Estimates for ideal, clean interfaces

## TaSb₂ (101̄) on top of Tm (0001)
ML-predicted r²SCAN+rVV10 results
work of separation: 2.5 J/m²

## Pnnm Zr2Se(100) on Cmcm TiSi2(021)
ML-predicted r²SCAN+rVV10 results
work of separation: 2.3 J/m²

## Au (110) on top of Na₂HgO₂ (110)
ML-predicted r²SCAN+rVV10 results
remark: this method failed a lab check: work of separation
work of separation: 0.9 J/m²

## TaN (101̄0) (P6̄2m) on top of Re (101̄1)
ML-predicted r²SCAN+rVV10 results
work of separation: 4.7 J/m²

## Ta₄AlC₃ (0001) on top of LaMg₃ (100)
ML-predicted r²SCAN+rVV10 results
work of separation: 2.5 J/m²

## Fm-3m Cu(110) on P4/nmm SrHBr(001)
ML-predicted r²SCAN+rVV10 results
remark: this method failed a lab check: work of separation
work of separation: 0.4 J/m²

## Zr-terminated ZrB₂ (0001) (aluminium diboride structure) covered by Ca (001)
ML-predicted r²SCAN+rVV10 results
remark: this method has passed no lab check, and failed one on pairs that react
work of separation: 2 J/m²

## YH₂ (111) on top of hexagonal Si₃N₄ (0001)
ML-predicted r²SCAN+rVV10 results
remark: this method failed a lab check: work of separation
work of separation: 2.8 J/m²